| formula | symmetry | method | estimated energy gap [eV] |
|---|---|---|---|
| Be7Te4PbO16 | I4/mmm, no. 139 | ML-DFT-r2SCAN | 3.46 |